Estimated by a model fitted to DFT

Within ML-estimated r2SCAN+rVV10, monoclinic Ni3Sn4(100)/cubic YIr2(100) is found to have a work per unit area to separate the interface into two free surfaces of 3.82 J/m^2.
Within ML-estimated r2SCAN+rVV10, bcc Na(110)/hexagonal Ti(10-11) is found to have a work per unit area to separate the interface into two free surfaces of 1.2 J/m^2.